Approximate values from a learned model for materials that may not exist.

ML-r²SCAN run on Ag2Ti6O13 (space group C2/m), at 300 K finished: lattice contribution to the thermal conductivity = 1.8 W/m·K